Learned estimates of DFT results for possibly hypothetical materials.

When MoNi4Cu2 (space group Pmma) is calculated with ML-r2SCAN meta-GGA, the unscreened plasma frequency is 3.33 eV.